Surrogate-model predictions

ML-estimated r2SCAN+rVV10 predicts that an YPO₄(110) [I4₁/amd]/K₃As(0001) [P6₃/mmc] stack has a work of separation of 0.6 J m-2. ML-estimated r2SCAN+rVV10 predicts that a Tc(101̄1) [P6₃/mmc]/Ta₃N₅(001) [Cmcm] stack (remark: this method failed a lab check: work of separation) has a work of separation of 3.6 J m-2.